At the ML-r2SCAN with HSE06 band edges level, a Ti$_3$Au/gallium antimonide (110) stack (remark: this method failed a lab check) shows an electron Schottky barrier of 0.3 eV.
According to ML-r2SCAN with HSE06 band edges, a La$_3$In/gallium nitride (0001) stack (remark: this method failed a lab check) has an electron Schottky barrier of 0.6 eV.
At the ML-r2SCAN with HSE06 band edges level, RhBi on Si(110), with segregated Te (remark: this method failed a lab check) shows an electron Schottky barrier of 0.4 eV.
At the ML-r2SCAN with HSE06 band edges level, a hafnium trialuminide/gallium phosphide (100) stack (remark: this method failed a lab check) shows an electron Schottky barrier of 1.0 eV.
According to ML-r2SCAN with HSE06 band edges, Ti2Pd on GaP(110) (remark: this method failed a lab check) has an electron Schottky barrier of 1.1 eV.
At the ML-r2SCAN with HSE06 band edges level, a Sc$_2$Pt/AlGaSb$_2$(001) stack (remark: this method failed a lab check) shows an electron Schottky barrier of 0.3 eV.
According to ML-r2SCAN with HSE06 band edges, a HfZn$_2$/zinc oxide (000$\bar{1}$) stack (remark: this method failed a lab check) has an electron Schottky barrier of 0.2 eV.
At the ML-r2SCAN with HSE06 band edges level, a palladium monosilicide/4H-SiC(0001) stack (remark: this method failed a lab check) shows an electron Schottky barrier of 1.7 eV.